Surrogate-model predictions for possibly hypothetical materials (not simulated directly).

With ML-r2SCAN meta-GGA, we obtain for a neutral manganese-site vacancy in tantalum manganese silicide (TaMnSi) [Pnma] (Mn-rich limit) a formation energy of 2.2 eV.
Calculations on a neutral sulfur-site vacancy in silver hafnium titanium sulfide (AgHf3Ti6S18) [P-3m1] (S-rich limit) with ML-r2SCAN meta-GGA yield a formation energy of 2.1 eV.
Calculations on a neutral cobalt-site vacancy in Hf2Co2In intermetallic [P4/mbm] (Co-rich limit) with ML-r2SCAN meta-GGA yield a formation energy of 1.0 eV.
With ML-r2SCAN meta-GGA, we obtain for a neutral selenium-site vacancy in yttrium selenide (Y4Se5) [I4/m] (Se-rich limit) a formation energy of 4.7 eV.
Calculations on a neutral magnesium-site vacancy in magnesium niobium iridium silicide (Mg2NbIr5Si2) [P4/mbm] (Mg-rich limit) with ML-r2SCAN meta-GGA yield a formation energy of 2.4 eV.
With ML-r2SCAN meta-GGA, we obtain for a neutral selenium-site vacancy in rubidium actinium neptunium selenide (Rb2AcNpSe4) [P2/m] (Se-rich limit) a formation energy of 4.9 eV.
With ML-r2SCAN meta-GGA, we obtain for a neutral Ba vacancy in BaCaLaTaO6 [C2] (Ba-rich) a formation energy of 9.2 eV.
Calculations on a neutral zinc-site vacancy in TiFeIr4Zn2 intermetallic [P4/mmm] (Zn-rich limit) with ML-r2SCAN meta-GGA yield a formation energy of 2.5 eV.
With ML-r2SCAN meta-GGA, we obtain for a neutral Nb vacancy in BaBiNbO6 [P-31c] (Nb-rich) a formation energy of 13.5 eV.
Calculations on a neutral gold-site vacancy in Cu4B2Au2Se7S5 [P-1] (Au-rich limit) with ML-r²SCAN+rVV10 yield a formation energy of 1.1 eV.
With ML-r2SCAN meta-GGA, we obtain for a neutral C vacancy in Ti2GaC [P63/mmc] (C-rich) a formation energy of 3.7 eV.
With ML-DFT-LDA, we obtain for a neutral hafnium-site vacancy in hafnium iridium antimonide (Hf5IrSb2) [I4/mcm] (Hf-rich limit) a formation energy of 1.3 eV.